Bi3Au2Al4 (C2/m, #12) was studied in ML-r2SCAN, where its cohesive energy with spin-orbit coupling equals 3.02 eV/atom.

Within ML-r2SCAN, Mg2Zr5Ti5Ge6 (C2/m, #12) is found to have a cohesive energy with spin-orbit coupling of 4.96 eV/atom.

Within ML-r2SCAN, Hf6Zr4Cu15Pd5 (Pmc2_1, #26) is found to have a cohesive energy with spin-orbit coupling of 4.93 eV/atom.

Within ML-r2SCAN+rVV10, Rb2SnAs2S6 (P-3m1, #164) is found to have a cohesive energy with spin-orbit coupling of 3.37 eV/atom.

Within ML-r2SCAN, K4MgCuSiSnS8 (I4/m, #87) is found to have a cohesive energy with spin-orbit coupling of 3.62 eV/atom.

In2GeTe (R-3m, #166) was studied in ML-r2SCAN, where its cohesive energy with spin-orbit coupling equals 2.71 eV/atom.

Within ML-r2SCAN, La2Ni8Sb (Amm2, #38) is found to have a cohesive energy with spin-orbit coupling of 4.56 eV/atom.

Y10Hf5Bi9 (Pnma, #62) was studied in ML-r2SCAN, where its cohesive energy with spin-orbit coupling equals 4.35 eV/atom.

Within ML-r2SCAN+rVV10, RbO4I3 (C2/m, #12) is found to have a cohesive energy with spin-orbit coupling of 2.43 eV/atom.

Y4Co7C6 (Im-3m, #229) was studied in ML-r2SCAN, where its cohesive energy with spin-orbit coupling equals 5.70 eV/atom.

Ta2Fe4Ru5Rh5 (I4/mmm, #139) was studied in ML-r2SCAN, where its cohesive energy with spin-orbit coupling equals 5.82 eV/atom.

Within ML-r2SCAN, Zr2Ru3B6 (Cmmm, #65) is found to have a cohesive energy with spin-orbit coupling of 6.74 eV/atom.